Rough figures, taken from calculations and perturbed at random.

Our approximate r²SCAN+rVV10 with HSE06 band edges estimate of the VBO (As₂O₅ relative to V₂MoO₈) for the orthorhombic As₂O₅(100)/orthorhombic V₂MoO₈(010) heterojunction is -1.8 eV.
Modelling Sn in Al at 600 K with approximate DFT-r2SCAN, one finds that the free energy change per solute atom on segregation from the bulk to grain boundaries is about -0.42 eV.
The value we adopt for the approximate DFT-r2SCAN metastable E(2-/1-) - E_VBM of the Oᵢ–Al_Ga complex in InGaZnO₄ (P2/m, no. 10, ordered alloy phase) is about 1.80 eV.
For the barrier to long-range migration in three dimensions of interstitial Ta (Taᵢ) diffusion in zinc-blende BAs (F4̄3m, no. 216, q = +1), approximate DFT-HSE06 yields about 2.83 eV.
Using approximate r²SCAN+rVV10, we find that the ideal work of separation (W_sep) for R-3m Sb(0001) on F-43m SiGe(110) (remark: this method failed a lab check: work of separation) is 1.49 J m-2.
The approximate DFT-HSE06 number for the association energy (energy cost of separating the pair) for neutral defects of the W_Mo–C_S complex in molybdenite (MoS₂) (P6₃/mmc, no. 194) is about 0.02 eV.
Within the approximate HSE06 + spin-orbit coupling approximation, the ΔE_seg (bulk reference) for the Si₀.₅Ge₀.₅/amorphous Ti₀.₅₀(Si,Ge)0.50 interface (sample 3) with Ga in place of Si at site 2 of layer 2 (neighboring atoms: 2 Ge and 2 Si) takes the value about -0.79 eV.
For the barrier to long-range migration in three dimensions of interstitial H (Hᵢ) diffusion in corundum Al₂O₃ (R3̄c, no. 167, q = +1), approximate DFT-HSE06 yields about 1.3 eV.
For the association energy (energy cost of separating the pair) for Mg_Hf¹⁺ + Sc_Hf¹⁺ ⇌ (Mg_Hf–Sc_Hf)²⁺ of the Sc_Hf–Mg_Hf complex in monoclinic HfO₂ (remark: the host may rearrange around Mg_Hf–Sc_Hf(+2); the host may rearrange around Mg_Hf(+1); the host may rearrange around Sc_Hf(+1)), approximate DFT-HSE06 yields 0.2 eV.
The approximate DFT-HSE06 data give the association energy (energy cost of separating the pair) for EF at the CBM for N on O's site next to interstitial H in β-Ga2O3 (C2/m) as about 1.41 eV.
Property: association energy (energy cost of separating the pair) for EF at the VBM; system: the Sb_Si–S_Si complex in Si; approximate DFT-HSE06 value: about -0.56 eV.
The approximate DFT-r2SCAN E_seg (relative to bulk AlN) for As in place of N at the interface of AlN on GaN(0001) (0.71×10¹⁴ per cm²) is -1.40 eV.
Question: For hexagonal CrSb(0001) on top of rhombohedral Sb₂Te₃(0001) (remark: this method failed a lab check: a barrier's change between two metals on one substrate), what is the Schottky barrier height for holes in approximate r²SCAN+rVV10 with HSE06 band edges? Answer: 0.3 eV.
Checked the approximate DFT-r2SCAN E_seg,min for F in Ti at 900 K and got about -0.12 eV.
For the tin dopant replacing silicon at site 2 of atomic plane 3 (coordinated by 4 Si) at the interface between silicon and amorphous Ti₀.₃₃Si₀.₆₇, sample 4, the change in electron Schottky barrier height expected from approximate HSE06 + spin-orbit coupling is about -0.13 eV.
Modelling substitutional Sb on Ge or Si sites at the Si₀.₅Ge₀.₅/Si(111) interface (0.65×10¹⁴ cm⁻²) (remark: the alloy is an ordered stand-in) with approximate DFT-r2SCAN, one finds that the energy change on moving the impurity from bulk silicon to the interface is about 0.10 eV.
